Machine-learning estimates, not calculations

With estimated r2SCAN+rVV10, we obtain for MoB(001)/MgCu₂(100) a W_sep of 3.19 J/m².

With estimated r2SCAN+rVV10, we obtain for Mo₂C(101)/Rb₂HgO₂(110) (remark: this method failed a lab check: work of separation) a W_sep of 1.88 J/m².

Calculations on I4/mmm TiAl3(101) on I41/a SrWO4(001) with estimated r2SCAN+rVV10 (remark: this method failed a lab check: work of separation) yield a W_sep of 1.18 J/m².

With estimated r2SCAN+rVV10, we obtain for La(001) on BeO(101̄0) (wurtzite structure) (remark: this method failed a lab check: a work of adhesion's change between two substrates) a W_sep of 0.66 J/m².